Formula  Space group  Functional  Second-order elastic constant C13 [GPa]
Sc2ZnBi2  Ibam  ML-r2SCAN+rVV10  41
As1 Ge1 Se1  Pnna  ML-r2SCAN+rVV10  13
O5 Sr2 Y2  C2/m  ML-r2SCAN meta-GGA  64
Al1 Bi2 Si7 Ti3 Zr3  P-3m1  ML-r2SCAN meta-GGA  41
Cu5Ir5Sn6  Amm2  ML-r2SCAN meta-GGA  116
La1 Sc1 Y4  C2/m  ML-r2SCAN meta-GGA  19
Ce2GeSi  P21/m  ML-r2SCAN meta-GGA  36
Ag1 Au2 Zn1  P4/mmm  ML-r2SCAN meta-GGA  124